amorphous HfO₂–Ti₃Re interface / ML-r²SCAN (remark: a learned potential made the glass) / unrelaxed W_ad: 3.8 J/m^2